InAlP$_2$(001) with a Ga overlayer
functional: ML-r²SCAN with HSE06 band edges
remark: this method failed a lab check
Φ$_{Bn}$: 1.20 eV